SnBrF (space group Pna2_1); ML-r²SCAN; static dielectric constant: 24
P (phosphorus) (space group Cmce), dilute Sr dopant; ML-r2SCAN+rVV10; solution energy relative to the elemental solute: -0.5 eV